Estimates only: a machine-learned model predicted what each named method would give, and no value below is a calculation or measurement. Some random noise has been added.

Going by surrogate r2SCAN, the work of separation for Mo-ended CuAl2-type Mo2B(001) coated with W(110), with C at an areal density of 9.8 nm^-2 at the boundary (remark: not checked against measurements) should be about 5.3 J/m².
Turning to the As_Si substitutional defect at the plane of contact between Ca and SiGe(001) (remark: an idealized interface), the surrogate r2SCAN segregation energy per dopant atom amounts to about -0.4 eV.
Modelling one Si atom in place of a host O atom and the Ti interstitial in adjacent positions in the cuprite Cu2O lattice (remark: all defects neutral) with surrogate HSE06, one finds that the binding energy is 2.0 eV.
The association energy (energy released on pairing, with all species neutral) that surrogate HSE06 assigns to zinc-blende ZnSe with substitutional Sr on the Zn site sitting right next to interstitial Nb is 0.9 eV.
For a single Sn atom replacing B immediately neighbouring one Mn atom in an interstitial position in bulk hexagonal BN, the surrogate HSE06 complex binding energy (sum of the two neutral formation energies minus that of the neutral pair) is 2.4 eV.
For the Hf_Si substitutional defect and substitutional F on the Ge site on neighbouring sites in SiGe (remark: all defects neutral), the pair binding energy expected from surrogate HSE06 is 2.68 eV.
Based on surrogate r2SCAN, the interface segregation energy (lowest-energy interface site minus semiconductor bulk site) for Be on the Ge sublattice at the interface that Ge(001) forms with W (remark: an idealized interface) is estimated at about -1.0 eV.
As for a single Nb interstitial at the interface of Ge(001) with an overlayer of NiGe (remark: an idealized interface), the interface segregation energy with surrogate r2SCAN comes out at -2.5 eV.
